Compound, Theory, Remark, Work of separation [J/m²]
bilayer Ta2NiSe6, ML-r²SCAN+rVV10, this method failed a lab check, 0.336
bilayer MnCoTe4, ML-r²SCAN+rVV10, this method failed a lab check, 0.512
bilayer TiVS4, ML-r²SCAN+rVV10, this method failed a lab check, 0.344
bilayer NaSnPO3F(OH), ML-r²SCAN+rVV10, this method failed a lab check, 0.565
bilayer AsO2I, ML-r²SCAN+rVV10, this method failed a lab check, 0.223
bilayer CoCl2, ML-r²SCAN+rVV10, this method failed a lab check, 0.207
bilayer Mn2NiSe4, ML-r²SCAN+rVV10, this method failed a lab check, 0.471
bilayer GeSe2, ML-r²SCAN+rVV10, this method failed a lab check, 0.262
bilayer ClHfSe4, ML-r²SCAN+rVV10, this method failed a lab check, 0.299
bilayer SbF4, ML-r²SCAN+rVV10, this method failed a lab check, 0.372
bilayer AgRbP2Se6, ML-r²SCAN+rVV10, this method failed a lab check, 0.260
bilayer CrNa2Te4, ML-r²SCAN+rVV10, this method failed a lab check, 0.344
bilayer CaI2, ML-r²SCAN+rVV10, this method failed a lab check, 0.163
bilayer GeO, ML-r²SCAN+rVV10, this method failed a lab check, 0.439
bilayer SnBr2, ML-r²SCAN+rVV10, this method failed a lab check, 0.208
bilayer PtCoTe3, ML-r²SCAN+rVV10, this method failed a lab check, 0.657
bilayer CrAgP2S6, ML-r²SCAN+rVV10, this method failed a lab check, 0.252
bilayer Sc2GeBr2, ML-r²SCAN+rVV10, this method failed a lab check, 0.236
bilayer Mg2Ga2Se5, ML-r²SCAN+rVV10, this method failed a lab check, 0.250
bilayer CrSeBr, ML-r²SCAN+rVV10, this method failed a lab check, 0.242
bilayer KF(H2O)2, ML-r²SCAN+rVV10, this method failed a lab check, 0.563
bilayer La2GeI2 (space group 166), ML-r²SCAN+rVV10, this method failed a lab check, 0.197
bilayer AcKTe2Se6, ML-r²SCAN+rVV10, this method failed a lab check, 0.320
bilayer CdBr(OH), ML-r²SCAN+rVV10, this method failed a lab check, 0.279
bilayer Nb2AgSe4, ML-r²SCAN+rVV10, this method failed a lab check, 0.413
bilayer VIrTe4, ML-r²SCAN+rVV10, this method failed a lab check, 0.413
bilayer Zr5As2Te4, ML-r²SCAN+rVV10, this method failed a lab check, 0.382
bilayer Pd2TlSe3, ML-r²SCAN+rVV10, this method failed a lab check, 0.526
bilayer phosphorus, ML-r²SCAN+rVV10, this method failed a lab check, 0.374
bilayer SiI2, ML-r²SCAN+rVV10, this method failed a lab check, 0.192
bilayer SrIn2Se4, ML-r²SCAN+rVV10, this method failed a lab check, 0.286
bilayer PdBi2Se4, ML-r²SCAN+rVV10, this method failed a lab check, 0.385